Estimated by a model fitted to DFT

Sn on B's site next to interstitial Be in c-BN was studied in estimated HSE06 (remark: shallow levels aren't counted), where its 0/-1 charge-state transition energy above the VBM equals 5.26 eV.
Within ML-predicted HSE06, Ga replacing an Y atom paired with Zn in place of one Y atom in cubic Y2O3 (Ia-3) is found to have a stabilization energy of the pair in Ga_Y(0) + Zn_Y(0) → Ga_Y–Zn_Y(0) of 0.58 eV.
Within ML-predicted HSE06, Nb on the Ga site next to a Ga vacancy in wurtzite GaN (remark: shallow levels aren't counted) is found to have a +2/+1 ionization level above the VBM of 0.32 eV.
Within ML-estimated HSE06, S in place of one O atom next to a Na atom at an interstitial site in monoclinic HfO2 (remark: shallow levels aren't counted) is found to have a 0/-1 transition level relative to the CBM (downward) of 0.35 eV.
Within ML-predicted HSE06, the Fe_Ge-Mo_Ge complex in alpha-quartz GeO2 (remark: shallow levels aren't counted) is found to have a transition level above valence band (+1/0) of 3.01 eV.
Within estimated HSE06, Bi on Ge's site next to Zn on Ge's site in α-Ge is found to have a binding energy when E_F lies at mid-gap of 0.8 eV.
A Cl_P substitution paired with a Ni_i interstitial in zinc-blende InP was studied in estimated HSE06 (remark: shallow levels aren't counted), where its thermodynamic +2/+1 level above the valence band equals 1.02 eV.
Sb on interstitial sites [+1] in Cu2O (Pn-3m) (cuprite) was studied in estimated r2SCAN, where its kinetic barrier to long-range diffusion equals 0.54 eV.
Within ML-predicted HSE06, P at a site normally held by Si with O occupying one Si site as its nearest neighbour in diamond cubic Si (Fd-3m) is found to have a binding energy (positive if they attract) (O_Si(0) + P_Si(+1) → O_Si–P_Si(+1)) of 1.27 eV.
Interstitial vanadium paired with Cl incorporated on the C sublattice in 3C-carborundum was studied in ML-estimated HSE06, where its complex binding energy (energy cost of separating the pair) for neutral defects equals 1.4 eV.
A nearest-neighbor pair of zirconium substituting for titanium and chlorine replacing an oxygen atom in rutile TiO2 was studied in estimated HSE06, where its neutral-state association energy equals -0.16 eV.
The In_W-Sb_W pair in 2H-WS2 was studied in ML-HSE06, where its energy lowering upon pairing, In_W(-1) + Sb_W(-1) + h⁺ → In_W–Sb_W(-1) equals -0.21 eV.
Within ML-HSE06, the Hf_Si-P_O complex in α-quartz SiO2 is found to have a binding energy of the pair in charge state +1 of 0.55 eV.
A Cl interstitial beside a Ge_Si substitution in hafnon (HfSiO4) was studied in ML-estimated HSE06, where its neutral binding energy equals 0.24 eV.
C on interstitial sites [-1] in AlAs (zinc-blende) was studied in surrogate r2SCAN, where its diffusion barrier equals 1.01 eV.
Within ML-estimated HSE06, a nearest-neighbor pair of a H_i interstitial and Ca on the Hf site in HfZrO4 (Pc) (an ordered alloy) is found to have a complex binding energy for total charge +1 of 0.32 eV.
A nearest-neighbor pair of carbon replacing an oxygen atom and boron in place of one magnesium atom in MgO (Fm-3m) was studied in ML-predicted HSE06, where its binding energy (positive if they attract) (B_Mg(+1) + C_O(+6) → B_Mg–C_O(+7)) equals 1.02 eV.
N on S's site next to a vacancy of Mo in bulk 2H-MoS2 was studied in ML-estimated HSE06 (remark: shallow levels aren't counted), where its -1/-2 level relative to the VBM equals 0.9 eV.
Calcium in place of one tin atom next to substitutional nitrogen on the oxygen sublattice in tetragonal rutile SnO2 was studied in surrogate HSE06, where its complex binding energy for total charge +4 equals 3.7 eV.
Mo on interstitial sites carrying total charge +4 in ZrO2 (monoclinic) was studied in ML-HSE06, where its kinetic barrier to long-range diffusion equals 2.29 eV.
Ba migration by the interstitial mechanism in AlN (P63mc) (wurtzite, charge +2) was studied in estimated r2SCAN, where its diffusion barrier equals 1.17 eV.
Within estimated r2SCAN, vacancy-assisted Li on Ga sites (with V_Ga) with charge +1 in GaSb (zinc-blende) is found to have a migration barrier of 1.25 eV.
Within surrogate HSE06, a complex of one Mn atom in place of a host Sc atom and the N-on-O substitution at nearest-neighbour separation in bixbyite Sc2O3 is found to have a pair binding energy (Mn_Sc(+1) + N_O(+4) → Mn_Sc–N_O(+5)) of -0.45 eV.
Within surrogate HSE06, C on Zn's site next to I on O's site in wurtzite ZnO (P63mc) is found to have a Fermi-level-dependent binding energy at mid-gap of -0.21 eV.
Sb substituting for Ge and the Ca-on-Ge substitution on neighbouring sites in zinc-blende SiGe (F-43m) (an ordered alloy) was studied in ML-estimated HSE06, where its binding energy of the complex formed via Ca_Ge(0) + Sb_Ge(+1) → Ca_Ge–Sb_Ge(+1) equals 0.3 eV.
Within ML-estimated HSE06, Ta on Al's site next to interstitial Co in α-Al2O3 (remark: shallow levels aren't counted) is found to have a transition level above valence band (-2/-3) of 7.74 eV.
Within estimated r2SCAN, Zr_i [0] in WSe2 (P63/mmc) (bulk 2H) is found to have a migration barrier of 1.77 eV.
Within ML-estimated HSE06, a single Li atom replacing Ga as a nearest neighbour of a single Ti atom replacing Ga in zinc-blende GaAs is found to have a fixed-charge binding energy (q = -1) of 0.71 eV.
Mo in interstitial configuration in the +1 charge state in orthorhombic Si2N2O was studied in ML-HSE06, where its migration barrier equals 0.54 eV.
Ga substituting for Zn immediately neighbouring Y occupying one In site in crystalline InGaZnO4, with Ga and Zn ordered in rows was studied in ML-HSE06, where its stabilization energy of the pair in Ga_Zn(+1) + Y_In(0) → Ga_Zn–Y_In(+1) equals 0.04 eV.
Within surrogate HSE06, a complex of C on the O site and a N atom occupying an O site in hexagonal La2O3 (P-3m1) is found to have a charge-neutral pair binding energy of 2.16 eV.
The C_Ga-Se_O pair in monoclinic Ga2O3 was studied in ML-HSE06 (remark: shallow levels aren't counted), where its transition level for +5/+3 relative to the VBM equals 0.72 eV.